Predictions of a model fitted to DFT (not simulated directly):

Crystal & Space group & Method & Remark & Result \\
\hline
niobium-tin/gallium arsenide (110) interface & - & ML-DFT-r2SCAN & - & interface energy 0.64 J/m^2 \\
Sr$_{5}$Li$_{6}$Zr$_{2}$Ti$_{2}$GeN$_{12}$ & C2/m & ML-DFT-HSE06 & - & estimated bandgap 2.45 eV \\
hexagonal Ta$_{2}$AlC (0001) deposited on α-Ti$_{2}$Se (100) & - & ML-r2SCAN+rVV10 & this method failed a lab check & work of separation 3.65 J/m^2 \\
(20$\bar{1}$) SmRh$_{3}$O$_{6}$ surface & C2/m & ML-DFT-r2SCAN & - & specific surface energy 1.45 J/m^2 \\